Estimates for ideal, clean interfaces

Q: What does surrogate r2SCAN+rVV10 give for CsCl-type TmTl(111) grown on hexagonal Ru(10-11)?
A: The work of interfacial separation is 3.45 J/m2.

Q: What does surrogate r2SCAN+rVV10 give for Fd-3m LaNi2(110) on Fm-3m NbN(100)?
A: The work of interfacial separation is 2.3 J/m2.

Q: What does surrogate r2SCAN+rVV10 give for bcc Cr(100) grown on cubic SrCl2(111) (remark: this method failed a lab check: work of separation)?
A: The work of interfacial separation is 0.38 J/m2.

Q: What does surrogate r2SCAN+rVV10 give for hexagonal Zr5Si3(0001) grown on hexagonal Ti(0001)?
A: The work of interfacial separation is 4.11 J/m2.

Task: estimate the surrogate r2SCAN+rVV10 result for tetragonal AgIn5Se8(001) grown on tetragonal Ba2OTe(001).
Answer: work of interfacial separation 0.5 J/m2

Task: estimate the surrogate r2SCAN+rVV10 result for tetragonal TaO2(100) grown on cubic HfO2(110) (remark: this method failed a lab check: work of separation).
Answer: work of interfacial separation 1.89 J/m2

Q: What does surrogate r2SCAN+rVV10 give for cubic Laves phase PrPt2(100) grown on cubic FeCo(110)?
A: The work of interfacial separation is 3.53 J/m2.

Task: estimate the surrogate r2SCAN+rVV10 result for cubic ZrN(100) grown on hcp Er(0001).
Answer: work of interfacial separation 2.35 J/m2

Q: What does surrogate r2SCAN+rVV10 give for Pd(111) on Al2SiO5(101) (andalusite structure) (remark: this method failed a lab check: a work of adhesion's change between two substrates)?
A: The work of separation (WoS) is 0.9 J/m2.

Q: What does surrogate r2SCAN+rVV10 give for orthorhombic LaScO3(100) grown on cubic GaP(100)?
A: The work of interfacial separation is 1.03 J/m2.

Q: What does surrogate r2SCAN+rVV10 give for hexagonal Be(0001) grown on hexagonal ZnO(10-10) (remark: this method failed a lab check: work of separation)?
A: The work of interfacial separation is 1.98 J/m2.

Q: What does surrogate r2SCAN+rVV10 give for tetragonal PtS(101) grown on cubic BaO(100)?
A: The work of interfacial separation is 0.51 J/m2.

Q: What does surrogate r2SCAN+rVV10 give for B2 ErMg(110) grown on orthorhombic KO(111) (remark: this method failed a lab check: work of separation)?
A: The work of interfacial separation is 0.6 J/m2.

Q: What does surrogate r2SCAN+rVV10 give for tetragonal Zr2Si(101) grown on hexagonal Zn(10-10)?
A: The work of interfacial separation is 2.86 J/m2.

Q: What does surrogate r2SCAN+rVV10 give for P4/mmm TaRu(111) on Cmcm ZrSi(111)?
A: The work of interfacial separation is 3.68 J/m2.

Q: What does surrogate r2SCAN+rVV10 give for hexagonal NiSb(10-10) grown on cubic Xe(111) (remark: this method failed a lab check: work of separation)?
A: The work of interfacial separation is 0.17 J/m2.